Within ML-r²SCAN, Ra3Tl2O6 in I4/mmm is found to have a bare plasma frequency ω_pl of 1.04 eV.
PtCuSr3O6 in C2 was studied in ML-HSE06, where its high-frequency dielectric constant equals 4.22.
Within ML-HSE06 with spin–orbit coupling, the junction between CdSe and In0.375Al0.625As0.75Sb0.25, strained to GaSb (110) (remark: this method failed a lab check) is found to have a band offset VBM(CdSe) − VBM(In0.375Al0.625As0.75Sb0.25) of -0.95 eV.
Within ML-r²SCAN, CoSc3Si2B3 in P4_2/nnm is found to have a shear modulus μ of 126 GPa.
the junction between Hg0.125Zn0.8125Mg0.0625Se and InGaP (In fraction 0.9375), strained to GaAs (001) was studied in ML-HSE06 with spin–orbit coupling (remark: this method failed a lab check), where its band offset CBM(In0.9375Ga0.0625P) − CBM(Hg0.125Zn0.8125Mg0.0625Se) equals -0.05 eV.
Within ML-r²SCAN, Tl2B3SbO7 in P-1 is found to have a high-frequency dielectric constant of 3.71.
Interstitial Pd in Mg4Ta2O9 in P-3c1 was studied in an ML model of the study of a defect (r2SCAN, against HSE06's band edges, with one trapped carrier's self-interaction removed) (remark: further charges may be stable), where its mid-gap defect formation energy in the most favourable chemical-potential limit equals 3.78 eV.
Within ML-r2SCAN+rVV10 with HSE06 band edges, trigonal SrZn2P2(10-11)/cubic Si(100), lattice match 3 is found to have a band offset VBM(SrZn2P2) − VBM(Si) of -0.06 eV.
Within ML-r2SCAN+rVV10 with HSE06 band edges, N at the Te position in BiSiTe3 in R-3 (in the growth limit that most favours this defect) (remark: further charges may be stable) is found to have an E_form (E_F at midgap) of 3.18 eV.
Within ML-HSE06, SnRb4S3 in P4/ncc is found to have a predicted band gap of 2.54 eV.
I-4 Cu2ZnSnSe4(100) on P-3m1 Pr2O3(0001) was studied in ML-r2SCAN+rVV10 (remark: this method failed a lab check), where its ideal work of separation (W_sep) equals 0.52 J m⁻².
amorphous Si71Al29 oxynitride with 30% N was studied in ML-r²SCAN (remark: a learned potential made the glass), where its energy of formation (E_form) equals -2.32 eV atom⁻¹.
Within ML-HSE06, N at the Se position in BaB2Se4 in Cc (remark: further charges may be stable) is found to have an acceptor ionization energy (0/−) of 0.79 eV.
AuRb2O8F3 in P2_1/c was studied in ML-HSE06, where its high-frequency dielectric constant equals 2.43.
Within an ML model of a dielectric-dependent hybrid with spin–orbit coupling, the junction between β-Al0.5In0.25Ga1.25O3 and β-Al0.5In0.5GaO3, strained to β-Al0.25In0.25Ga1.5O3 (−201) (remark: this method failed a lab check) is found to have a band offset CBM(β-Al0.5In0.5GaO3) − CBM(β-Al0.5In0.25Ga1.25O3) of -0.11 eV.
Within ML-r2SCAN with HSE06 band edges, an O vacancy in Nb2Al2CaSrO10 in Pc (remark: further charges may be stable) is found to have a transition level ε(+/0) measured from the VBM of 4.22 eV.